Approximate values from a learned model for possibly hypothetical materials (not first-principles results)

When non-crystalline La₀.₆₈Ge₀.₃₂O₀.₈₆₅N₀.₅₃ is calculated with ML-HSE (remark: a learned potential made the glass), the estimated band gap including tail states is 3.44 eV.
We ran ML-r²SCAN on a-GaTiTaON (30.1 at.% Ga, 6.2 at.% Ti, 4.9 at.% Ta, 36.4 at.% O and 22.3 at.% N) (remark: a learned potential made the glass) and found that its estimated band gap including tail states is 2.43 eV.